ML-DFT (r2SCAN) predicts that Sc2Nb2MoIn [P4/mmm, #123] has an absorptive part of the interband relative permittivity at 1.25 eV of 33.9.
ML-r2SCAN+rVV10 predicts that Pa3H5S3I7 [P-3m1, #164] has an absorptive part of the interband relative permittivity at 1.25 eV of 0.324.
ML-r2SCAN+rVV10 gives Rb3Ag2PbBr9 [P-3m1] an absorptive part of the interband relative permittivity at 1.25 eV of 3.10.
ML-DFT (r2SCAN) predicts that Ba2Y2Zn3Rh5 [Fm-3m, #225] has an absorptive part of the interband relative permittivity at 1.25 eV of 28.8.
ML-DFT (r2SCAN) predicts that BaAuV [P213] has an absorptive part of the interband relative permittivity at 1.25 eV of 23.5.
ML-DFT (r2SCAN) gives MnFeCa [P4, #75] an absorptive part of the interband relative permittivity at 1.25 eV of 24.7.
ML-DFT (r2SCAN) predicts that LaRh4Ge [F-43m, #216] has an absorptive part of the interband relative permittivity at 1.25 eV of 46.9.
ML-DFT (r2SCAN) predicts that CaRhIrSi2 [I-4m2] has an absorptive part of the interband relative permittivity at 1.25 eV of 20.3.
ML-DFT (r2SCAN) predicts that Y4Ga3Ag2Pt3 [P3m1] has an absorptive part of the interband relative permittivity at 1.25 eV of 25.3.
ML-DFT (r2SCAN) gives ZrMnSr4 [P6/mmm, #191] an absorptive part of the interband relative permittivity at 1.25 eV of 20.2.
ML-DFT (r2SCAN) predicts that GdFeNi4 [P-6m2] has an absorptive part of the interband relative permittivity at 1.25 eV of 37.8.
ML-DFT (r2SCAN) predicts that Pd6ZnBi2 [P-62m, #189] has an absorptive part of the interband relative permittivity at 1.25 eV of 33.5.
ML-DFT (r2SCAN) predicts that LaCo3P2Pd8 [Imm2, #44] has an absorptive part of the interband relative permittivity at 1.25 eV of 32.3.
ML-DFT (r2SCAN) gives WZn14Al [P4/mmm, #123] an absorptive part of the interband relative permittivity at 1.25 eV of 49.2.
ML-DFT (r2SCAN) gives Nb2Ni2Cu2InGa [P-4m2, #115] an absorptive part of the interband relative permittivity at 1.25 eV of 30.6.
ML-DFT (r2SCAN) gives Y3Au7La4 [C2/m] an absorptive part of the interband relative permittivity at 1.25 eV of 28.7.